Provenance: each value below was estimated by a machine-learned model emulating the named method, and none was calculated or measured. Some random noise has been added.

Turning to Rh(111) on O-ended PdCoO2(0001) (delafossite structure) with 10.4 S atoms per square nanometre between them (remark: this method has passed no lab check, and failed one on pairs that react), the ML-estimated r2SCAN+rVV10 relaxed work of separation (cost per unit area of detaching the film, with the impurity on the more favourable face) amounts to about 0.4 J/m2.
The ML-estimated r2SCAN value of the work of separation (relaxed, with the impurity staying on whichever surface gives the lower energy) for an interface holding a sheet density of 6.3e14 Cr atoms per cm² between Ir(111) and rock salt-type TiN(110) (remark: not checked against measurements) is about 4.9 J/m².
With the ML-estimated r2SCAN+rVV10 functional, the interfacial work of separation for Sn(100) on ruthenium diboride-type RuB2(210) with Cl at 9.4 atoms per nm² between them (remark: this method has passed no lab check, and failed one on pairs that react) works out to 0.3 J/m².
When a film of TiN(001) on anti-CdI2-type Ta2C(01-11) with an amount of C equivalent to 0.29 ML at the interface (remark: this method has passed no lab check, and failed one on pairs that react) is treated with ML-estimated r2SCAN+rVV10, the relaxed work of separation is 1.7 J/m².
In the case of Cd(0001) deposited over Cl at a coverage of 0.43 ML on Ti2N(110) (anti-rutile structure) (remark: this method has passed no lab check, and failed one on pairs that react), the relaxed interfacial work of separation from ML-estimated r2SCAN+rVV10 is 1.1 J/m2.
Note that the ML-estimated r2SCAN film-substrate work of separation (including relaxation, with the impurity remaining on the surface where it is more stable) for the Al(001)-on-LaScO3(100) (orthorhombic perovskite structure) interface carrying 7.7e14 atoms/cm² of N (remark: not checked against measurements) is 2.01 J/m2.
At the ML-estimated r2SCAN+rVV10 level, the work of separation after relaxation for Sb(0001)/B-ended aluminium diboride-type ZrB2(0001) with 6.7 atoms of Mn per square nanometre between film and substrate (remark: this method has passed no lab check, and failed one on pairs that react) is 2.44 J/m2.
Going by ML-estimated r2SCAN+rVV10, the interfacial work of separation (both surfaces relaxed, impurity retained by the one that binds it more strongly) for TiSi2(010) (C49 structure) coated with Sn(100), with S at a coverage of 1.12 ML at the boundary (remark: this method has passed no lab check, and failed one on pairs that react) should be 0.5 J/m2.
With exchange and correlation described by ML-estimated r2SCAN+rVV10, the film-substrate work of separation (including relaxation, with the impurity remaining on the surface where it is more stable) for the Bi(0001)/MnP-type NiSi(111) boundary decorated with 0.86 ML of Cl (remark: this method has passed no lab check, and failed one on pairs that react) is 0.42 J/m².
